Estimates for ideal, clean interfaces

hexagonal C(0001) deposited on hexagonal WS2(0001); ML-r²SCAN+rVV10 (remark: this method failed a lab check: work of separation); work of separation 0.36 J/m²
tetragonal Ca4As2O(103) deposited on orthorhombic SrCaGe(100); ML-r²SCAN+rVV10; work of separation 1.01 J/m²
413 MAX phase AlTi4N3(0001) deposited on TiAl3-type NbGa3(001); ML-r²SCAN+rVV10; work of separation 4.47 J/m²
I4/mmm WSi2(001) on P63mc ZnO(0001)B; ML-r²SCAN+rVV10 (remark: this method failed a lab check: work of separation); work of separation 2.51 J/m²